formula  symmetry  method  estimated E_gap [eV]
NaCoGaF6  P-31c  ML-r²SCAN+U  4.15
Ni₂Cu₄Co₂TiSr  R3̄m  ML-r2SCAN  0.00
intermetallic Zr₆Mn₇  C2/m  ML-r2SCAN  0.00
ReRbO₃S  P2₁/c  ML-r2SCAN  3.31